Surrogate-model predictions

[ML-HSE06] ferroelectric orthorhombic HfO2, complex of a tungsten-on-hafnium substitution and the oxygen vacancy (W_Hf–V_O): binding energy E_b (> 0 is attractive) for W_Hf^+2 + V_O^+2 → (W_Hf–V_O)^+4 = -0.22 eV
[ML-predicted HSE06] alpha-quartz SiO2 (P3221), Li on Si's site next to Sb on Si's site: binding energy E_b (> 0 is attractive) for neutral defects = 4.92 eV
[estimated HSE06] wurtzite GaN, complex of a fluorine interstitial and a lithium interstitial (F_i–Li_i): binding energy E_b (> 0 is attractive) for F_i^-1 + Li_i^+1 → (F_i–Li_i)^0 = 0.91 eV